Formula & Space group & Case & Functional & Remark & Result \\
\hline
ZnIn4Sb4Te(130) surface & P1 & - & ML-r2SCAN+rVV10 & - & surface energy 0.5 J m-2 \\
gold silicide AuSi2 & Fm-3m & (331) surface plane & ML-RPBE & - & CO adsorption energy (RPBE) -0.3 eV \\
Y35.46La3.59Si0.8O60.16 glass & - & - & ML-r2SCAN+rVV10 & a learned potential made the glass & formation energy per atom -3.8 eV/atom \\
CrSi on a c-BN(110) substrate & - & - & ML-r2SCAN & - & interfacial energy 4.0 J m-2 \\
H-doped Co at 600 K & - & - & ML-r2SCAN & - & GB segregation free energy -0.2 eV \\
GeSeS glass (atomic ratio Ge:Se:S = 30:22:48) & - & - & ML-r2SCAN+D3 & a learned potential made the glass & formation energy per atom -0.2 eV/atom \\
junction between β-Al1.5Ga0.5O3 and β-Al0.5In0.25Ga1.25O3 on β-Al0.75In0.25GaO3(010) & - & - & an ML model of a dielectric-dependent hybrid+SOC & this method failed a lab check & ΔEv (β-Al1.5Ga0.5O3 relative to β-Al0.5In0.25Ga1.25O3) -0.2 eV \\
BaC2 (barium carbide) & Cmce & boron substituting for carbon (B_C) & ML-HSE06 & further charges may be stable & trap level Et − Ev (0/-1) 2.8 eV \\
hexagonal WB2(0001) contact on rhombohedral Al2O3(0001) & - & - & ML-r2SCAN+rVV10 with HSE06 band edges & this method failed a lab check & φBn 3.9 eV \\
manganese vanadium cobalt oxide Mn3V2Co3O14 & P21 & - & ML-r2SCAN+rVV10 & - & predicted energy band gap 0.7 eV \\
lanthanum hafnium zinc nitride La6Hf8Zn4N7 & Fd-3m & neutral nitrogen vacancy (V_N), N-rich & ML-r2SCAN & - & ΔEf 4.3 eV \\
cobalt sulfide Co5S4 & I4/m & (310) surface plane & ML-r2SCAN+rVV10 & - & electron work function 4.8 eV \\